1. orthorhombic La$_{4}$P$_{3}$Se (space group Cmmm): ML-DFT (r2SCAN) ω$_{p}$ 3.35 eV
2. PrPtGa (space group Pnma): ML-DFT (r2SCAN) ω$_{p}$ 3.42 eV
3. orthorhombic NiGeSe (space group Pca2$_{1}$): ML-r2SCAN+rVV10 ω$_{p}$ 0.83 eV
4. Rh5Te3 (space group Cmcm): ML-r2SCAN+rVV10 ω$_{p}$ 2.85 eV
5. Ca2CoZnC (space group P4/mmm): ML-DFT (r2SCAN) ω$_{p}$ 3.23 eV
6. tetragonal ScZn$_{8}$ (space group I4/mmm): ML-DFT (r2SCAN) ω$_{p}$ 5.83 eV
7. TiAl2Ga2Ir2Au (space group P4mm): ML-DFT (r2SCAN) ω$_{p}$ 4.14 eV
8. orthorhombic Ca$_{5}$LaGa$_{6}$ (space group Cmmm): ML-DFT (r2SCAN) ω$_{p}$ 4.76 eV
9. CsHf2OTe2 (space group P4/mmm): ML-DFT (r2SCAN) ω$_{p}$ 2.51 eV
10. tetragonal CrRu$_{5}$Al$_{4}$ (space group P4/mmm): ML-DFT (r2SCAN) ω$_{p}$ 5.20 eV
11. monoclinic Hf$_{10}$Mg$_{3}$Pt (space group Pm): ML-DFT (r2SCAN) ω$_{p}$ 2.12 eV
12. tetragonal NdSiGeIr$_{2}$ (space group P4/nmm): ML-DFT (r2SCAN) ω$_{p}$ 4.09 eV
13. orthorhombic Y$_{6}$CuAl$_{5}$ (space group Cmmm): ML-DFT (r2SCAN) ω$_{p}$ 2.83 eV
14. trigonal La$_{5}$ZnMo$_{2}$Pd$_{6}$Rh$_{2}$ (space group P$\bar{3}$m1): ML-DFT (r2SCAN) ω$_{p}$ 2.52 eV
15. hexagonal Sc$_{3}$PtGa$_{3}$Ge$_{2}$ (space group P$\bar{6}$2m): ML-DFT (r2SCAN) ω$_{p}$ 3.36 eV
16. Cu5AgZn6 (space group Cmmm): ML-DFT (r2SCAN) ω$_{p}$ 8.93 eV